Estimates, from a fitted model

# ML-estimated volume per atom [Å³]; ML-estimated formation enthalpy [eV/atom]; ML-estimated shear modulus [GPa]
Si8H7IO: 18.12 -0.19 9.3
Sb(BNi)3: 10.67 -0.19 69
Ir2 Pr1 Si2: 16.84 -1.05 98
Na$_{2}$Ca$_{3}$Ge$_{6}$O$_{16}$: 13.21 -2.39 37.4
Ge2 Pt2 Tm1: 17.87 -0.88 27.6
Li$_{7}$Rh$_{2}$ (Cmmm, orthorhombic): 14.76 -0.10 14.8
BaZr(PS$_{4}$)$_{2}$: 24.8 -1.13 14.7
Al$_{8}$ZnH$_{4}$C$_{3}$N$_{6}$: 11.40 -0.86 60
SrCa$_{5}$B$_{2}$WO$_{12}$: 13.07 -3.08 40.6
BaEu2Sb2: 38.0 -1.30 21.8
Ni$_{2}$B$_{5}$ClO$_{9}$: 9.18 -2.27 88
K$_{2}$LiLaV$_{2}$S$_{8}$: 25.2 -1.38 11.1
LaCa$_{4}$Zn$_{3}$O$_{12}$: 13.37 -2.37 41.8
Te$_{10}$As$_{7}$: 28.1 -0.06 19.3
CeMg5Ni (Cmcm): 22.5 -0.16 25.6
InPH5ClS5: 18.21 -0.36 7.2